strontium pyrovanadate (C2/m); ML-r2SCAN meta-GGA; electronic polarisability 18.8 Å³ per formula unit